Machine-learning estimates for materials that may not exist:

Formula & Symmetry & System & Theory & Formation energy [eV] \\
\hline
orthorhombic Mg$_3$Ni$_2$Si$_3$ & Cmcm, No. 63 & neutral Ni-site vacancy (VNi), Ni-rich conditions & ML-DFT-r2SCAN & 1.8 \\
tetragonal MoPd$_5$Ag$_2$ & I4/mmm, No. 139 & neutral Pd-site vacancy (VPd), Pd-rich conditions & ML-DFT-r2SCAN & 1.4 \\
tetragonal TiNiPd$_2$ & I4/mmm, No. 139 & neutral Ni-site vacancy (VNi), Ni-rich conditions & ML-DFT-r2SCAN & 1.4 \\
orthorhombic LaMn$_2$GaSb$_2$ & Imma, No. 74 & neutral La-site vacancy (VLa), La-rich conditions & ML-DFT-r2SCAN & 3.7 \\
KRb3Sc4S8 & P-1 & neutral S vacancy, S-rich & ML-r²SCAN+rVV10 & 4.7 \\
Zn2Sc2O5 & R3m & neutral Sc vacancy, Sc-rich & ML-DFT-r2SCAN & 12.3 \\
trigonal Sr$_3$Bi$_4$Ta$_2$O$_{18}$ & P321, No. 150 & neutral O-site vacancy (VO), O-rich conditions & ML-r²SCAN+rVV10 & 1.2 \\
rhombohedral Na$_3$(CO$_3$)F & R$\bar{3}$c, No. 167 & neutral F-site vacancy (VF), F-rich conditions & ML-DFT-r2SCAN & 6.6 \\